| compound | space group | functional | interband contribution to ε<sub>2</sub> at 0.5 eV |
|---|---|---|---|
| Mg<sub>2</sub>Zn<sub>2</sub>NiPt<sub>18</sub>Rh | P-6m2 | ML-DFT-r2SCAN | 142 |
| LaCa<sub>3</sub>Rh | Amm2 | ML-DFT-r2SCAN | 66 |
| BaSc6Ag2Se10 | R-3m | ML-r2SCAN+rVV10 | 3.72 |
| Y<sub>3</sub>CuAl<sub>3</sub>Sn<sub>2</sub> | P-62m | ML-DFT-r2SCAN | 21.0 |
| Hf2Pd9Sn | P4/mmm | ML-DFT-r2SCAN | 16.1 |
| VNb<sub>3</sub>C<sub>2</sub> | P-3m1 | ML-DFT-r2SCAN | 67 |
| Ca<sub>3</sub>Si<sub>6</sub>Al<sub>2</sub> | Im-3m | ML-DFT-r2SCAN | 42.4 |
| Nd<sub>5</sub>Hf<sub>2</sub>C<sub>2</sub> | P4/mmm | ML-r2SCAN+rVV10 | 54 |
| Ba<sub>2</sub>IrPtMg<sub>6</sub> | Fm-3m | ML-DFT-r2SCAN | 14.3 |
| Cr<sub>2</sub>FeZrN | P4/mmm | ML-DFT-r2SCAN | 35.6 |
| LiCoN | P4/nmm | ML-DFT-r2SCAN | 20.9 |
| Y<sub>6</sub>BiAs<sub>2</sub>Se<sub>3</sub> | C2/m | ML-r2SCAN+rVV10 | 32.2 |
| Rh<sub>6</sub>GeTe<sub>3</sub>S<sub>2</sub> | C2/m | ML-DFT-r2SCAN | 42.1 |
| Hf<sub>4</sub>ZnAl<sub>11</sub> | P4mm | ML-DFT-r2SCAN | 36.7 |
| Re2AsO6 | P-3m1 | ML-DFT-r2SCAN | 14.7 |
| Sr<sub>2</sub>AuAg<sub>3</sub>Sn<sub>4</sub> | P-4m2 | ML-DFT-r2SCAN | 58 |